ML-r²SCAN gives Ag3ZnV3Br6Cl2 in P1 a band gap E_g neglecting spin-orbit coupling (r2SCAN) of 1.44 eV.
ML-r²SCAN predicts that Sc2Ta4CN in P-3m1 has a light transmittance τ_v of a 10 nm layer of 25.3 %.